A fitted model's guesses for real and hypothetical materials.

ML-r2SCAN+D3 run on a-Ge₀.₄₁Te₀.₃₈Sb₀.₁₂S₀.₀₉ (remark: a learned potential made the glass) finished: per-atom formation energy = 0.02 eV atom⁻¹
ML-DFT (r2SCAN) run on K5Ac3La2Pd5O15 (Pna21) finished: static dielectric constant = 16.4
ML-r2SCAN+rVV10 run on carbon (P6₃/mmc, hexagonal), Sb as a dilute alloying solute finished: dissolution energy from the elemental solute = 7.29 eV
ML-DFT (PBEsol) run on AgGa intermetallic (P4₂nm, tetragonal), (110)-oriented surface finished: surface formation energy = 0.76 J/m2